Learned estimates of DFT results for real and hypothetical materials

ML-r2SCAN meta-GGA predicts that hexagonal VGaTe₂ [P6̄m2, no. 187] has a lowest plasma frequency of 1.64 eV.
ML-HSE06 hybrid DFT predicts that trigonal SnInCsBr₆ [P312, no. 149] has an electronic polarisability of 35.9 Å³ per formula unit.